{"formula": "Ca2Mg2As2Se", "sg": "R-3m", "xc": "ML-r²SCAN", "rigidity modulus [GPa]": 40.2}
{"formula": "Mg3V2CuGe4O15", "sg": "P-1", "xc": "ML-r²SCAN+U", "rigidity modulus [GPa]": 62}